Machine-learning estimates, not calculations

a film of ThNi₂ (0001) (P6/mmm) on TiO₂ (110) (P4₂/mnm) was studied in surrogate r2SCAN+rVV10 (remark: this method failed a lab check: work of separation), where its work of separation W_sep equals 2.4 J m-2. Within surrogate r2SCAN+rVV10, a film of Co₂FeSi (100) (Fm3̄m) on GaP (110) (F4̄3m) (remark: this method failed a lab check: work of separation) is found to have a work of separation W_sep of 2.2 J m-2. Within surrogate r2SCAN+rVV10, F-43m YPtSb(110) on Fm-3m NaF(100) is found to have a work of separation W_sep of 0.6 J m-2. a film of GeTe (112̄0) (R3m) on LiZnN (110) (F4̄3m) was studied in surrogate r2SCAN+rVV10, where its work of separation W_sep equals 0.9 J m-2. Within surrogate r2SCAN+rVV10, a film of ZrW₂ (110) (Fd3̄m) on Si₃Ge (112) (P4̄m2) [diamond structure (110)] (remark: this method failed a lab check: work of separation) is found to have a work of separation W_sep of 4.5 J m-2. a film of RbLuSe₂ (0001) (R3̄m) on Pd₃P₂S₈ (0001) (P3̄m1) was studied in surrogate r2SCAN+rVV10, where its work of separation W_sep equals 0.6 J m-2. Within surrogate r2SCAN+rVV10, a film of AgGaTe₂ (110) (I4̄2d) on Ge₂Sb₂Te₅ (0001) (P3̄m1) is found to have a work of separation W_sep of 0.2 J m-2. Within surrogate r2SCAN+rVV10, F-43m GaAs(111)A on R-3m La2GeI2(0001) is found to have a work of separation W_sep of 0.2 J m-2. Within surrogate r2SCAN+rVV10, I-4 ZnIn2Te4(100) on P-4m2 InGaAs2(100) [zincblende (110)] is found to have a work of separation W_sep of 0.5 J m-2. Pnma SrCO3(100) on R-3 MgTiO3(0001) was studied in surrogate r2SCAN+rVV10, where its work of separation W_sep equals 1.2 J m-2. Within surrogate r2SCAN+rVV10, a film of NiTe₂ (0001) (P3̄m1) on LuPd (110) (Pm3̄m) is found to have a work of separation W_sep of 2 J m-2. Within surrogate r2SCAN+rVV10, a film of InBi (001) (P4/nmm) on VN (100) (Fm3̄m) is found to have a work of separation W_sep of 0.7 J m-2. a film of Sr₃Ti₂O₇ (001) (I4/mmm) on MnSe (100) (Fm3̄m) was studied in surrogate r2SCAN+rVV10, where its work of separation W_sep equals 1.2 J m-2. a film of In (110) (I4/mmm) on Ni₃B (001) (Pnma) was studied in surrogate r2SCAN+rVV10, where its work of separation W_sep equals 2.9 J m-2. Within surrogate r2SCAN+rVV10, a film of PdTe (101̄1) (P6₃/mmc) on CdS (101̄0) (P6₃mc) (remark: this method failed a lab check: work of separation) is found to have a work of separation W_sep of 0.7 J m-2. Fm-3m Cu(110) on Pnma Ca2Ge(001) was studied in surrogate r2SCAN+rVV10 (remark: this method failed a lab check: work of separation), where its work of separation W_sep equals 1.8 J m-2. Within surrogate r2SCAN+rVV10, a film of LiPd (101̄0) (P6̄m2) on Ti₅Se₄ (100) (I4/m) is found to have a work of separation W_sep of 1.8 J m-2. a film of RuAl (110) (Pm3̄m) on PdCoO₂ (0001) (R3̄m) was studied in surrogate r2SCAN+rVV10, where its work of separation W_sep equals 5.3 J m-2. a film of HfN (100) (Fm3̄m) on NdTe (100) (Fm3̄m) was studied in surrogate r2SCAN+rVV10, where its work of separation W_sep equals 1.2 J m-2. a film of LaNi₂ (100) (Fd3̄m) on MgCO₃ (101̄4) (R3̄c) was studied in surrogate r2SCAN+rVV10 (remark: this method failed a lab check: work of separation), where its work of separation W_sep equals 0.8 J m-2. Within surrogate r2SCAN+rVV10, a film of NiSb (0001) (P6₃/mmc) on NbRu (111) (P4/mmm) is found to have a work of separation W_sep of 4.1 J m-2. a film of Ta₂Ni (101) (I4/mcm) on V₂AlC (0001) (P6₃/mmc) was studied in surrogate r2SCAN+rVV10, where its work of separation W_sep equals 5.1 J m-2. Within surrogate r2SCAN+rVV10, a film of LaSe (100) (Fm3̄m) on CaIr₂P₂ (101̄0) (P3₂21) (remark: this method failed a lab check: work of separation) is found to have a work of separation W_sep of 1.6 J m-2. Within surrogate r2SCAN+rVV10, a film of ZrH₂ (101) (I4/mmm) on Sr₂TiO₄ (001) (I4/mmm) (remark: this method failed a lab check: work of separation) is found to have a work of separation W_sep of 0.9 J m-2.